These calculated values have been blurred a little, so none is exact.

In this work, the highest saddle-point energy for solute jumps for $\mathrm{V_{Ti}}$-mediated $\mathrm{In_{Ti}}$ diffusion in Ti (No. 194, hcp) at the approximate DFT-r2SCAN level is 0.3 eV.
Based on approximate DFT-r2SCAN, the highest saddle-point energy for solute jumps for $\mathrm{V_{Ta}}$-mediated $\mathrm{Cr_{Ta}}$ diffusion in TaN (tantalum nitride) (No. 187, WC-type) is estimated at 2.6 eV.
The highest saddle-point energy for solute jumps obtained with approximate DFT-r2SCAN for $\mathrm{V_{Ti}}$-mediated $\mathrm{Nb_{Ti}}$ diffusion in TiN (titanium nitride) (No. 225, rock-salt) is about 4.28 eV.
Checked the approximate DFT-r2SCAN highest saddle-point energy for solute jumps for $\mathrm{V_{Be}}$-mediated $\mathrm{Ni_{Be}}$ diffusion in BeO (beryllium oxide) (No. 186, wurtzite, 2- charge state, unpaired electrons: 2) and got 0.2 eV.
Approximate DFT-r2SCAN highest saddle-point energy for solute jumps for $\mathrm{V_{O}}$-mediated $\mathrm{S_{O}}$ diffusion in SnO (tin oxide) (No. 129, tetragonal, neutral charge state) (remark: The lowest form's or the saddle's largest moves, in the smaller cell and then in HSE06, add up to over 0.8 Å, so HSE06's value is less sure): about 1.10 eV.
For the highest saddle-point energy for solute jumps of $\mathrm{V_{Cd}}$-mediated $\mathrm{Si_{Cd}}$ diffusion in CdTe (cadmium telluride) (No. 216, zinc-blende, neutral charge state), approximate DFT-r2SCAN yields 1.7 eV.
Evaluating the highest saddle-point energy for solute jumps for $\mathrm{V_{Sn}}$-mediated $\mathrm{Mg_{Sn}}$ diffusion in SnO$_{2}$ (tin oxide) (No. 136, rutile, 6- charge state) (remark: r2SCAN's barrier changed by -0.51 eV from the smaller supercell to the larger, so it may not be converged in the cell's size; The guest and the vacancy have formal charges of one sign, so they may repel, and be kept together only by the definition; In r2SCAN a form with the empty site further from the guest, or the host further rearranged, lies up to 1.0 eV below the lowest compact form; In r2SCAN, at the lowest form, a mostly filled level lies 0.35 eV above the host's conduction edge, so with that method's gap the defect may not hold this charge there) with approximate DFT-r2SCAN gives 1.91 eV.
At the approximate DFT-r2SCAN level, the highest saddle-point energy for solute jumps for $\mathrm{V_{O}}$-mediated $\mathrm{C_{O}}$ diffusion in O4 Si1 Zr1 (No. 141, zircon-type, 2- charge state) is about 4.66 eV.
Density functional theory with approximate DFT-HSE06 puts the highest saddle-point energy for solute jumps for $\mathrm{V_{Se}}$-mediated $\mathrm{Cl_{Se}}$ diffusion in ZnSe (zinc selenide) (No. 216, zinc-blende, 3+ charge state) (remark: The guest and the vacancy have formal charges of one sign, so they may repel, and be kept together only by the definition) at about 0.1 eV.
For C migration by the vacancy mechanism in MgO (Fm-3m, rock-salt, on O's site, paired with a vacancy of O, charge -2), approximate DFT-HSE06 gives the highest saddle-point energy for solute jumps as about 5.11 eV.
Estimated highest saddle-point energy for solute jumps for $\mathrm{V_{O}}$-mediated $\mathrm{F_{O}}$ diffusion in Ge1 O2 (No. 152, α-quartz, 3+ charge state) (remark: The guest and the vacancy have formal charges of one sign, so they may repel, and be kept together only by the definition; In r2SCAN a form with the empty site further from the guest, or the host further rearranged, lies up to 0.2 eV below the lowest compact form) (approximate DFT-HSE06): 1.9 eV.
This section concerns $\mathrm{V_{Ti}}$-mediated $\mathrm{Au_{Ti}}$ diffusion in Ti (No. 194, hcp), whose highest saddle-point energy for solute jumps in approximate DFT-r2SCAN is about 0.73 eV.
The highest saddle-point energy for solute jumps obtained with approximate DFT-HSE06 for Y migration by the vacancy mechanism in In2O3 (Ia-3, bixbyite, on In's site, paired with a vacancy of In, charge -3) is about 2.57 eV.
As for $\mathrm{V_{Hf}}$-mediated $\mathrm{W_{Hf}}$ diffusion in HfO$_{2}$ (hafnium oxide) (No. 29, polar orthorhombic, 2- charge state), the highest saddle-point energy for solute jumps with approximate DFT-HSE06 comes out at 2.4 eV.
With the approximate DFT-HSE06 functional, the highest saddle-point energy for solute jumps for $\mathrm{V_{Zn}}$-mediated $\mathrm{Be_{Zn}}$ diffusion in ZnTe (zinc telluride) (No. 216, zinc-blende, 2- charge state) works out to 1.61 eV.
